ML-HSE06 predicts that Tl2At2Se3SO16 (P2_1/c, monoclinic) has an estimated energy band gap of 4.15 eV.
ML-HSE06 predicts that Sr2Pb2BiSbO (I4mm, tetragonal) has an estimated energy band gap of 0.00 eV.
ML-HSE06 gives TiTaVCo3Ge2Bi (Cm) an estimated energy band gap of 1.44 eV.
ML-HSE06 gives La4PdSn (P21/m) an estimated energy band gap of 0.00 eV.
ML-G0W0 with spin-orbit coupling gives Ca3GeSe2Li2 (Cm, monoclinic) an estimated energy band gap of 1.40 eV.
ML-HSE06 gives Ta2SbO7F (Cm) an estimated energy band gap of 4.14 eV.
ML-GW (G0W0@HSE06) gives Ga2SiP2 (P6_3mc, hexagonal) an estimated energy band gap of 1.71 eV.
ML-HSE06 gives LiLa(GeO3)2 (C2/c, monoclinic) an estimated energy band gap of 5.50 eV.
ML-HSE06 gives BiZnNbO6 (P-421m) an estimated energy band gap of 1.90 eV.
ML-HSE06 gives CsCaRhF6 (P-31c) an estimated energy band gap of 4.71 eV.
ML-PBE0 predicts that rubidium perrhenate (F-43m, cubic) has an estimated energy band gap of 6.92 eV.
ML-HSE06 predicts that CuZn2O3 (Cc, monoclinic) has an estimated energy band gap of 2.37 eV.
ML-HSE06 gives Pa2Bi6B2S15O2 (Cm, monoclinic) an estimated energy band gap of 2.08 eV.
ML-HSE06 predicts that Al5BiP4 (Fmm2, orthorhombic) has an estimated energy band gap of 0.90 eV.
ML-GW (G0W0@r2SCAN) predicts that C10H13ClN4O3 (P-1, triclinic) has an estimated energy band gap of 5.20 eV.
ML-HSE06 predicts that ordered Rb0.5Na0.5AgSe (P-3m1, trigonal) has an estimated energy band gap of 0.90 eV.
ML-HSE06 predicts that Pr10C4Br15 (P-1, triclinic) (remark: 4f levels left out) has an estimated energy band gap of 0.17 eV.
ML-HSE06 predicts that CsAuGeSe3 (C2/m, monoclinic) has an estimated energy band gap of 1.94 eV.
ML-HSE06 gives lithium zinc orthosilicate (Pmn2_1, orthorhombic) an estimated energy band gap of 5.86 eV.
ML-HSE06 gives Nd2Bi4O9 (P-3c1, trigonal) (remark: 4f levels left out) an estimated energy band gap of 3.04 eV.
ML-HSE06 gives ThTa2O7 (P-1, triclinic) an estimated energy band gap of 4.68 eV.
ML-HSE06 predicts that TlLa3O6 (Ia-3, cubic) has an estimated energy band gap of 2.21 eV.
ML-G0W0@HSE06 with spin-orbit coupling gives Li7CuCl8 (Fm-3m) an estimated energy band gap of 6.37 eV.
ML-HSE06 gives Ra4EuScP2O12 (Pc, monoclinic) an estimated energy band gap of 2.86 eV.
ML-HSE06 gives Cs2KDy3O6 (R-3m, rhombohedral) (remark: 4f levels left out) an estimated energy band gap of 4.53 eV.
ML-DD-r2SCANH with spin-orbit coupling gives C16H12CdN10O6 (P-1) an estimated energy band gap of 5.13 eV.
ML-HSE06 gives Ba2CaTe3S6O27 (P-4n2) an estimated energy band gap of 5.45 eV.
ML-HSE06 predicts that Cr2Mo3O15 (P2_1/m, monoclinic) has an estimated energy band gap of 2.82 eV.
ML-HSE06 predicts that Ca8YAl4Sn3Se20 (F222, orthorhombic) has an estimated energy band gap of 0.45 eV.
ML-HSE06 gives (Se4N2S6F4)(AsF6)2 (P2_1, monoclinic) an estimated energy band gap of 2.94 eV.
ML-HSE06 predicts that PbMn(SO4)2 (P43212) has an estimated energy band gap of 5.66 eV.
ML-HSE06 gives As2GeF8 (C2/m, monoclinic) an estimated energy band gap of 5.91 eV.